Tm on Zn's site in ZnGeO3 (R-3) was studied in ML-DD-RSH-CAM (remark: further charges may be stable; 4f levels left out), where its ε(+/0) − Ev equals 5.83 eV.
an IrSn contact to AlN (10-10) was studied in ML-r2SCAN with HSE06 band edges (remark: this method failed a lab check), where its barrier height ΦBn equals 3.12 eV.
Within ML-r2SCAN+rVV10, Fm-3m Ca(100) on P63/mmc NiAs(10-11), fit 3 (remark: this method failed a lab check) is found to have an ideal work of separation of 2.56 J/m2.
amorphous Ge45As14Sn5Te36 was studied in ML-r²SCAN (remark: a learned potential made the glass), where its low-frequency dielectric constant equals 30.8.